A fitted model's guesses for real and hypothetical materials

| crystal | symmetry | method | result |
|---|---|---|---|
| monoclinic Sm₃AgSnS₇ | C2/m | ML-r²SCAN | electronic part of the relative permittivity (ε_el) 7.27 |
| monoclinic BaSrMnO₄ | Cm | ML-r²SCAN0 | electronic part of the relative permittivity (ε_el) 4.76 |
| monoclinic LuSiAsO₆ | P2₁/m | ML-r²SCAN | electronic part of the relative permittivity (ε_el) 3.53 |
| rhombohedral Ba₂InBiO₆ | R3̄ | ML-HSE06 | electronic part of the relative permittivity (ε_el) 4.70 |
| CsNa3Po3WO11 | P21/c | ML-HSE06 | electronic part of the relative permittivity (ε_el) 3.83 |
| monoclinic Ga₂GeTe₃ | Pm | ML-r²SCAN | ε_∞ (r2SCAN) 10.3 |
| cubic AlGa₃P₄ | P4̄3m | ML-r²SCAN | electronic part of the relative permittivity (ε_el) 8.8 |
| cubic Li₂SeO₄ | Fd3̄m | ML-r²SCAN | ε_∞ (r2SCAN) 2.87 |
| orthorhombic NaZnMoO₄(OH) | Pnma | ML-r²SCAN and HSE06 | electronic part of the relative permittivity (ε_el) 3.14 |
| monoclinic K₁₆TiSn₇Se₈S₁₆ | Cm | ML-r²SCAN | ε_∞ (r2SCAN) 3.84 |
| rhombohedral Sc₂Be₆Cd₂Te₉Se₂ | R3̄c | ML-HSE06 | electronic part of the relative permittivity (ε_el) 7.33 |
| GaRhSe3 | Pnma | ML-HSE06 | electronic part of the relative permittivity (ε_el) 8.6 |
| monoclinic Ca₂CuWO₆ | P2₁/c | ML-HSE06 | electronic part of the relative permittivity (ε_el) 4.44 |
| ScHg3Ru3F21 | I4cm | ML-r²SCAN and HSE06 | electronic part of the relative permittivity (ε_el) 2.62 |
| monoclinic KB₃S₅ | C2 | ML-r²SCAN | ε_∞ (r2SCAN) 4.22 |
| monoclinic TbB₃O₆ | P2₁/c | ML-r²SCAN | electronic part of the relative permittivity (ε_el) 3.28 |
| monoclinic Am₂Nd₄O₉ | C2 | ML-r²SCAN | electronic part of the relative permittivity (ε_el) 4.52 |
| triclinic ErTmWO₆ | P1 | ML-r²SCAN | electronic part of the relative permittivity (ε_el) 4.44 |
| orthorhombic LiHoF₄ | C222₁ | ML-HSE06, on the structure from r²SCAN0 | HSE06 electronic dielectric constant 2.19 |
| K3SnPo3 | P21/c | ML-r²SCAN | ε_∞ (r2SCAN) 6.28 |
| RbMgICl2 | Pnma | ML-r²SCAN | ε_∞ (r2SCAN) 3.03 |
| monoclinic BiF₅ | C2/c | ML-r²SCAN | ε_∞ (r2SCAN) 2.55 |
| rhombohedral SrBiFeTiO₆ | R3 | ML-HSE06 | electronic part of the relative permittivity (ε_el) 5.45 |
| rhombohedral Ba₂CdUO₆ | R3̄ | ML-r²SCANh | electronic part of the relative permittivity (ε_el) 4.14 |